Approximate values from a learned model (not calculations).

LiAuIn2Te4 in I-4; ML-r²SCAN+rVV10; Young's modulus of elasticity 37 GPa
Rh2PtIn in P4/mmm; ML-r²SCAN; Young's modulus of elasticity 215 GPa
SrRhIn2Sn in I4mm; ML-r²SCAN; Young's modulus of elasticity 59 GPa
Pb3Zn3W2O12 in Ia-3d; ML-r²SCAN+U; Young's modulus of elasticity 139 GPa